Rough figures, taken from calculations and perturbed at random

{"compound": "GaSb (gallium antimonide)", "system": "silicon on the antimony site adjacent to a vacancy on the gallium sublattice", "method": "approximate HSE06", "remark": "Si_Sb–v_Ga can rearrange into a lower defect", "pair binding energy (Fermi energy at the valence band edge, energy cost of separating the pair) [eV]": 0.28}
{"compound": "Ge (germanium)", "system": "substitutional gallium adjacent to substitutional indium", "method": "approximate HSE06", "pair binding energy ((Ga_Ge-In_Ge)²⁻ formed from Ga_Ge⁻ + In_Ge⁻, energy cost of separating the pair) [eV]": -0.32}
{"compound": "sapphire (aluminum oxide)", "system": "calcium on the aluminum site adjacent to zinc on the aluminum site", "method": "approximate HSE06", "pair binding energy (Fermi energy at mid-gap, energy cost of separating the pair) [eV]": -0.72}
{"compound": "monoclinic zirconium dioxide", "system": "yttrium on the zirconium site adjacent to yttrium on the zirconium site", "method": "approximate HSE06", "remark": "the host may rearrange around Y_Zr–Y_Zr(+2); the host may rearrange around Y_Zr(+1)", "pair binding energy (Fermi level at the host's own trapped hole's level, energy cost of separating the pair) [eV]": 1.6}
{"compound": "2H-MoS2", "space_group": "P63/mmc", "system": "W on Mo's site next to a vacancy of Mo", "method": "approximate HSE06", "pair binding energy (Fermi energy at mid-gap, energy cost of separating the pair) [eV]": -0.45}
{"compound": "β-gallium(III) oxide", "system": "sulfur on the oxygen site adjacent to zirconium on the gallium site", "method": "approximate HSE06", "remark": "S_O–Zr_Ga(+5) may not be converged; the host may rearrange around S_O–Zr_Ga(+5); S_O(+4) may not be converged; the host may rearrange around S_O(+4)", "pair binding energy (Fermi level at the host's own trapped hole's level, energy cost of separating the pair) [eV]": -1.27}
{"compound": "baddeleyite-type hafnia", "system": "sulfur on the oxygen site adjacent to sulfur on the oxygen site", "method": "approximate HSE06", "remark": "a level of S_O–S_O may be missing", "pair binding energy ((S_O-S_O)⁴⁺ formed from S_O²⁺ + S_O²⁺, energy cost of separating the pair) [eV]": 0.74}
{"compound": "ZnTe", "space_group": "F-43m", "system": "Al on Zn's site next to Cl on Te's site", "method": "approximate HSE06", "remark": "Al_Zn–Cl_Te(-2) can rearrange into a lower defect; the host may rearrange around Al_Zn–Cl_Te(-2); Al_Zn–Cl_Te can rearrange into a lower defect; the host may rearrange around Cl_Te(-1)", "pair binding energy ((Al_Zn-Cl_Te)²⁻ formed from Al_Zn⁺ + Cl_Te⁻ + 2 e⁻, energy cost of separating the pair) [eV]": 0.85}
{"compound": "zinc-blende InP", "space_group": "F-43m", "system": "Si on In's site next to Sn on In's site", "method": "approximate HSE06", "pair binding energy (neutral pair from neutral constituents, energy cost of separating the pair) [eV]": -0.33}
{"compound": "GaN (gallium nitride)", "system": "iron on the gallium site adjacent to germanium on the gallium site", "method": "approximate HSE06", "pair binding energy (neutral pair from neutral constituents, energy cost of separating the pair) [eV]": 1.27}
{"compound": "diamond cubic Si", "space_group": "Fd-3m", "system": "Al on Si's site next to B on Si's site", "method": "approximate HSE06", "remark": "Al_Si–B_Si(0) may not be converged", "pair binding energy ((Al_Si-B_Si)⁰ formed from Al_Si⁻ + B_Si⁻ + 2 h⁺, energy cost of separating the pair) [eV]": 0.2}
{"compound": "HfSiO4", "space_group": "I41/amd", "system": "Si on Hf's site next to Ti on Hf's site", "method": "approximate HSE06", "pair binding energy (neutral pair from neutral constituents, energy cost of separating the pair) [eV]": 0.61}
{"compound": "ordered Hf0.5Zr0.5O2", "space_group": "Pc", "system": "magnesium on the hafnium site adjacent to tungsten on the hafnium site, ordered alloy phase", "method": "approximate HSE06", "remark": "the host may rearrange around Mg_Hf–W_Hf(+3); the host may rearrange around Mg_Hf(+1); a lower state of Mg_Hf(+1) may be missing", "pair binding energy ((Mg_Hf-W_Hf)³⁺ formed from Mg_Hf⁺ + W_Hf²⁺, energy cost of separating the pair) [eV]": -0.17}